Surrogate-model predictions

surrogate r2SCAN+rVV10 run on Im-3m Mo(110) on I4/mcm TiSb2(110) finished: W_sep = 3.39 J/m^2
surrogate r2SCAN+rVV10 run on ZrB₂(101̄1)/fcc Co(110) stack finished: W_sep = 3.53 J/m^2